Machine-learning estimates, not calculations

zinc-blende SiGe, first-neighbour pair formed by a single In atom replacing Ge and a single Co atom replacing Si, an ordered alloy | estimated HSE06 (remark: shallow levels aren't counted) | 0/-1 level relative to the VBM 0.46 eV
Cu2O (space group Pn-3m), N migration by the interstitial mechanism, cuprite, charge -1 | ML-estimated HSE06 | long-range migration barrier 1.4 eV